Q: What does ML-r2SCAN+rVV10, without spin-orbit coupling, over all directions give for monoclinic Bi3InY3Se12 [No. 7]?
A: The conduction-band effective mass is 1.24 m0.

Task: estimate the ML-r2SCAN+rVV10 result for C16H11ClBr2O4 [P-1].
Answer: conduction-band effective mass 8.3 m0

Task: estimate the ML-DFT (r2SCAN) result for tetragonal RbKP2N4 [No. 84].
Answer: conduction-band effective mass 0.57 m0

Q: What does ML-r2SCAN+rVV10 give for KLaPo2 [R-3m]?
A: The conduction-band effective mass is 0.59 m0.

Q: What does ML-r2SCAN+rVV10 give for orthorhombic Si2LiScSe5 [No. 36]?
A: The conduction-band effective mass is 0.62 m0.

Q: What does ML-DFT (r2SCAN) give for Zn4MnSe4S [P21]?
A: The conduction-band effective mass is 0.199 m0.

Q: What does ML-DFT (r2SCAN) give for orthorhombic CaCdO2 [No. 33]?
A: The conduction-band effective mass is 0.37 m0.

Task: estimate the ML-r2SCAN+rVV10 result for triclinic AlCs6As3 [No. 2].
Answer: conduction-band effective mass 0.31 m0

Q: What does ML-DFT (r2SCAN) give for tetragonal AgGaTe2O8 [No. 82]?
A: The conduction-band effective mass is 0.38 m0.

Task: estimate the ML-DFT (r2SCAN) result for orthorhombic Rb2BiSeO8P [No. 73].
Answer: conduction-band effective mass 1.28 m0

Task: estimate the ML-r2SCAN+rVV10 result for rhombohedral Ir2LaNaF6 [No. 146].
Answer: conduction-band effective mass 1.44 m0

Q: What does ML-r2SCAN+U give for MnYCrF6 [P-31c]?
A: The conduction-band effective mass is 8.2 m0.

Task: estimate the ML-r2SCAN+U result for NaNiF3 [Pnma].
Answer: conduction-band effective mass 7.7 m0

Task: estimate the ML-DFT (r2SCAN) result for triclinic Cd2Zn3Ca2Ba3O10 [No. 2].
Answer: conduction-band effective mass 0.38 m0

Task: estimate the ML-r2SCAN+rVV10 result for monoclinic Sn3Zr9Te4P2SeO24 [No. 11].
Answer: conduction-band effective mass 0.84 m0

Task: estimate the ML-DFT (r2SCAN) result for rhombohedral YBaGe6PS11 [No. 160].
Answer: conduction-band effective mass 0.89 m0

Task: estimate the ML-DFT (r2SCAN) result for monoclinic ZnB2S4O16 [No. 14].
Answer: conduction-band effective mass 0.70 m0

Q: What does ML-r2SCAN+rVV10 give for monoclinic O10H10B2N4 [No. 11]?
A: The conduction-band effective mass is 6.0 m0.

Task: estimate the ML-r2SCAN+U result for InWO4 [Cmmm].
Answer: conduction-band effective mass 1.51 m0

Q: What does ML-r2SCAN+rVV10 give for rhombohedral AgCs5Sb2 [No. 166]?
A: The conduction-band effective mass is 0.30 m0.

Task: estimate the ML-r2SCAN+U result for rhombohedral Fe3MgLuO7 [No. 160].
Answer: conduction-band effective mass 3.9 m0

Task: estimate the ML-r2SCAN+rVV10 result for tetragonal ScKGeBr6 [No. 121].
Answer: conduction-band effective mass 7.3 m0

Q: What does ML-r2SCAN+rVV10 give for cubic ZrTe2O6 [No. 205]?
A: The conduction-band effective mass is 1.34 m0.

Q: What does ML-DFT (r2SCAN) give for tetragonal Cs20Se8I3Cl [No. 140]?
A: The conduction-band effective mass is 0.38 m0.

Task: estimate the ML-DFT (r2SCAN) result for orthorhombic WTaCsO6 [No. 74].
Answer: conduction-band effective mass 1.21 m0

Task: estimate the ML-DFT (r2SCAN) result for tetragonal Tb2Ba3O5Cl2 [No. 139].
Answer: conduction-band effective mass 0.61 m0

Q: What does ML-r2SCAN+rVV10 give for rhombohedral BiTl2RbCl6 [No. 146]?
A: The conduction-band effective mass is 1.66 m0.

Task: estimate the ML-DFT (r2SCAN) result for orthorhombic PaAc3Sr3TeO13 [No. 63].
Answer: conduction-band effective mass 9.3 m0

Q: What does ML-DFT (r2SCAN) give for rhombohedral TaTm2LiO6 [No. 146]?
A: The conduction-band effective mass is 4.6 m0.

Q: What does ML-r2SCAN+U+rVV10 give for trigonal ThPbBr6 [No. 162]?
A: The conduction-band effective mass is 4.3 m0.

Q: What does ML-r2SCAN+rVV10 give for Rb2PdS [Cmcm]?
A: The conduction-band effective mass is 0.59 m0.

Task: estimate the ML-r2SCAN+rVV10 result for orthorhombic CeKHCl6 [No. 38].
Answer: conduction-band effective mass 48 m0